Estimated by a model fitted to DFT

Compound & Symmetry & Case & Functional & Remark & Result \\
\hline
wurtzite gallium(III) nitride & #186 & Ga-site Ti next to Ga-site Hf (Ti_Ga–Hf_Ga) & estimated HSE & - & binding energy of the complex (Hf_Ga• + Ti_Ga• → (Hf_Ga–Ti_Ga)••, positive means attraction) -0.35 eV \\
GaSb & F-43m & W migration by the vacancy mechanism, zinc-blende, on Ga's site, paired with a vacancy of Ga, charge 0 & ML-HSE & - & migration barrier 2.01 eV \\
c-boron nitride & - & N-site P next to B-site Cd (P_N–Cd_B) & estimated HSE & - & binding energy of the complex (Cd_B• + P_N•• → (Cd_B–P_N)•••, positive means attraction) 3.22 eV \\
wurtzite aluminum nitride & - & C at an interstitial site next to Al-site Re (C_i–Re_Al) & surrogate HSE & - & binding energy of the complex (Re_Al• + C_i• → (Re_Al–C_i)••, positive means attraction) 0.95 eV \\
ZB gallium(III) arsenide & - & Ga-site La next to As-site C (La_Ga–C_As) & ML-HSE & - & binding energy of the complex (C_As′ + La_Ga× → (C_As–La_Ga)′, positive means attraction) 0.39 eV \\
IGZO (InGaZnO4) & #10 & Fe at an interstitial site next to O-site Te (Fe_i–Te_O), an ordered alloy & ML-predicted HSE & shallow levels aren't counted & double donor level (2+/+) above Ev 1.74 eV \\
hafnia (HfO2) & #29 & H at an interstitial site next to O-site Te (H_i–Te_O) & estimated HSE & - & binding energy of the complex (Te_O′′ + H_i′ → (Te_O–H_i)′′′, positive means attraction) 0.57 eV \\
diamond cubic silicon & - & Fe at an interstitial site next to a substitutional Zn atom (Fe_i–Zn_Si) & ML-predicted HSE & - & binding energy of the complex (n-type limit, EF = Ec, positive means attraction) 0.88 eV \\